The numbers that follow are not calculations or measurements: all are machine-learned estimates of what the specified method would give. Some random noise has been added.

The estimated r2SCAN data give the dopant segregation energy for interstitial Na at the buried interface of amorphous Mg0.8Al0.2O1.1-covered Si(001) (remark: an idealized interface; a learned potential made the glass) as -3.4 eV.
The estimated r2SCAN number for the dopant segregation energy of the W (bcc)/Si(111) interface with a single Zn atom replacing Si (remark: an idealized interface) is -1.04 eV.
If estimated r2SCAN is used for an extra Cu atom between lattice sites at an interface site in the NbNi3 (relaxed from COD 1522733)/Si(111) stack (remark: an idealized interface), the resulting bulk-to-interface segregation energy is -1.8 eV.
For a substitutional B atom sitting between the Zr5Si3 film and the Ge(110) surface (remark: an idealized interface), estimated r2SCAN gives the segregation energy (final minus initial energy as the dopant leaves the semiconductor interior for the best interface site) as about -0.6 eV.
In estimated r2SCAN, the interfacial segregation energy (energy at the preferred interface site, taking the semiconductor interior as zero) associated with a substitutional N atom at the Ge(110) face beneath a layer of ZrRh3 (remark: an idealized interface) is -1.7 eV.
